Surrogate-model predictions

According to ML-estimated r2SCAN+rVV10, a trigonal Sc2C (0001)/orthorhombic ThSe2 (101) junction (remark: this method failed a lab check: work of separation) has a work of separation of 1.8 J/m². At the ML-estimated r2SCAN+rVV10 level, a hexagonal Ti3SiC2 (0001)/cubic PdSb2 (100) junction shows a work of separation of 3 J/m².